Calculated results with some random noise added

YOF, diffusing Sb interstitials in charge state +5, rhombohedral by approximate r2SCAN (remark: r2SCAN's barrier changed by +0.55 eV from the smaller supercell to the larger, so it may not be converged in the cell's size; In r2SCAN a form with the displaced host atom further from the guest, or the host further rearranged, lies up to 0.5 eV below the lowest compact form; In r2SCAN the search met a form with two or more host atoms on other elements' sites, 2.2 eV under the path's top; The r2SCAN search in 96 sites also met a path whose top is at only about 1.3 eV; The lowest form's or the saddle's largest moves, in the smaller cell and then in HSE06, add up to over 0.8 Å, so HSE06's value is less sure) => migration barrier (within the (0 0 1) plane) 2.22 eV
InGaAs2 in P-4m2, Ge on interstitial sites [+2], ordered zinc-blende by approximate HSE06 => migration barrier (within the (0 0 1) plane) 1.35 eV
Ga2O3, B on Ga moving with a neighbouring V_Ga with charge -3, β-phase by approximate r2SCAN => activation energy for migration (along [0 1 0]) 1.68 eV
WS2 in P63/mmc, Zn atom at an interstitial site in the 0 charge state, bulk 2H by approximate r2SCAN => migration barrier (within the (0 0 1) plane) 1.29 eV
SiC, interstitial Na atoms, q = +1, 4H by approximate r2SCAN => rate-limiting migration barrier (within the (0 0 1) plane) 3.28 eV
MoS2, Pt interstitial with charge 0, bulk 2H by approximate r2SCAN (remark: r2SCAN's barrier changed by -0.10 eV from the smaller supercell to the larger, so it may not be converged in the cell's size) => migration barrier (within the (0 0 1) plane) 1.36 eV
zinc-blende ZnS, Cl interstitial in charge state -1 by approximate HSE06 => diffusion barrier (in all three dimensions) 0.55 eV
InGaZnO4, interstitial Ar atoms, q = 0, ordered crystalline by approximate r2SCAN => long-range migration barrier (along [0 1 0]) 0.31 eV
ZnSe in F-43m, Mn in interstitial configuration with charge +1, zinc-blende, unpaired electrons: 4 by approximate r2SCAN => migration barrier (in all three dimensions) 0.05 eV
In2O3, Sc on the In site paired with a In vacancy in the -3 charge state, bixbyite by approximate HSE06 => energy barrier for diffusion (excluding formation) (in all three dimensions) 2.73 eV
ZnTe, interstitial Mo carrying total charge 0, zinc-blende by approximate HSE06 (remark: The search reached its limit of time before it had tried every likely hop, so a lower path is likelier than usual; At the highest saddle the closed shell isn't the lowest electronic state; If the spin changes on the way, to 4 unpaired electrons, the barrier in r2SCAN could be as low as 0.58 eV; If the spin changes on the way, to 4 unpaired electrons, the barrier in HSE06 could be as low as 0.59 eV; If the spin changes on the way, to 2 unpaired electrons, the barrier in r2SCAN in the smaller cell could be as low as 1.16 eV) => migration barrier (in all three dimensions) 2.01 eV
GaN, interstitially diffusing Pd in charge state 0, wurtzite by approximate r2SCAN => long-range migration barrier (within the (0 0 1) plane) 1.29 eV
ZrO2 in P21/c, migration of interstitial Fe, monoclinic, charge 0, unpaired electrons: 2 by approximate r2SCAN => hopping barrier for long-range diffusion (within the (1 0 0) plane) 2.33 eV
litharge-type SnO, F_O-V_O pair carrying total charge +1 by approximate r2SCAN => long-range migration barrier (within the (0 0 1) plane) 1.49 eV
Si2N2O in Cmc21, Cl migration by the interstitial mechanism, orthorhombic, charge +1 by approximate HSE06 => hopping barrier for long-range diffusion (along [0 0 1]) 0.83 eV
bixbyite Y2O3, Zr on interstitial sites [+4] by approximate r2SCAN (remark: r2SCAN's barrier changed by -0.51 eV from the smaller supercell to the larger, so it may not be converged in the cell's size; In r2SCAN a form with the displaced host atom further from the guest, or the host further rearranged, lies up to 0.5 eV below the lowest compact form) => rate-limiting migration barrier (in all three dimensions) 2.06 eV
HfO2 in Pca21, H_i^+1, polar orthorhombic by approximate r2SCAN => kinetic barrier to long-range diffusion (along [0 0 1]) 0.71 eV
BAs in F-43m, vacancy-mediated S_As (V_As partner) in charge state 0, zinc-blende by approximate r2SCAN (remark: In r2SCAN the search met a form with two or more host atoms on other elements' sites, 4.0 eV under the path's top; The program warned of excitonic_instability at the lowest form or on the highest hop, so an electronic state may not be the lowest; At the highest saddle the closed shell isn't the lowest electronic state) => long-range migration barrier (in all three dimensions) 6.72 eV
LiTaO3 in R3c, vacancy-mediated C diffusion, rhombohedral, on O's site, paired with a vacancy of O, charge 0 by approximate HSE06 (remark: The lowest form's or the saddle's largest moves, in the smaller cell and then in HSE06, add up to over 0.8 Å, so HSE06's value is less sure) => migration barrier (within the (0 0 1) plane) 2.03 eV
Cu, vacancy-mediated Co_Cu (V_Cu partner), fcc by approximate r2SCAN => migration energy (in all three dimensions) 0.27 eV
Nb in Im-3m, Mo migration by the vacancy mechanism, bcc, on Nb's site, paired with a vacancy of Nb by approximate r2SCAN => migration barrier (in all three dimensions) 1.24 eV
β-Si3N4, +2 state of Cr in interstitial configuration, unpaired electrons: 4 by approximate HSE06 => kinetic barrier to long-range diffusion (along [0 0 1]) 0.11 eV
Si in Fd-3m, interstitial Ga atoms in the +1 charge state, diamond-cubic by approximate r2SCAN => activation energy for migration (in all three dimensions) 1.75 eV
wurtzite ZnO, F_O + V_O complex carrying total charge +1 by approximate HSE06 => migration barrier (within the (0 0 1) plane) 2.01 eV
orthorhombic NiSi, vacancy-mediated Ga_Ni (V_Ni partner) by approximate r2SCAN => migration energy (along [0 1 0]) 2.07 eV
InP, Se_P–V_P complex carrying total charge +2, zinc-blende by approximate r2SCAN (remark: The guest and the vacancy have formal charges of one sign, so they may repel, and be kept together only by the definition) => hopping barrier for long-range diffusion (in all three dimensions) 2.28 eV
Al2O3 in C2/m, Cu_int^+1, θ-phase by approximate HSE06 => activation energy for migration (along [0 1 0]) 0.06 eV
Ta in Im-3m, W migration by the vacancy mechanism, bcc, on Ta's site, paired with a vacancy of Ta by approximate r2SCAN => diffusion barrier (in all three dimensions) 2.3 eV
WC-type TaN, S on the N site paired with a N vacancy by approximate r2SCAN => long-range migration barrier (within the (0 0 1) plane) 5.34 eV
SiGe in F-43m, migration of interstitial hafnium, ordered zinc-blende, charge 0, unpaired electrons: 2 by approximate HSE06 (remark: If the spin changes on the way, to 0 unpaired electrons, the barrier in HSE06 could be as low as 1.75 eV) => migration barrier (in all three dimensions) 1.64 eV
Rh, B(i), fcc by approximate r2SCAN => energy barrier for diffusion (excluding formation) (in all three dimensions) 2.26 eV
LaAlO3 in R-3c, interstitial Sb diffusion, rhombohedral, charge +3 by approximate r2SCAN => activation energy for migration (in all three dimensions) 1.32 eV